Estimates for ideal, clean interfaces

Calculations on Pm-3m SrTiO3(100) on P21/m ZrSe3(001) with ML-r2SCAN+rVV10 yield an interfacial work of separation of 0.48 J/m².
Calculations on a NbN(10-10) [P-6m2]/Cu(110) [Fm-3m] stack with ML-r2SCAN+rVV10 yield an interfacial work of separation of 2.39 J/m².